Q: What does ML-r2SCAN+rVV10 with HSE06 band edges give for the interface between Pb(001) and orthorhombic perovskite-structured NaTaO3(001)?
A: The electron barrier height is 0.14 eV.

Q: What does ML-HSE06 give for a (332)-oriented BaZrAs2O8 surface [I-4m2] (from the bulk band edges)?
A: The ionization potential is 8.02 eV.

Task: estimate the ML-r2SCAN result for K3Fe3Sn4Pt22Au3 [P-3c1].
Answer: electrical resistivity at 300 K 39.3 μΩ cm

Q: What does ML-r2SCAN+rVV10 give for melt-quenched amorphous AlMgPGeOx (Al:Mg:P:Ge = 59:25:9:7) (remark: a learned potential made the glass)?
A: The mass density is 3.16 g/cm^3.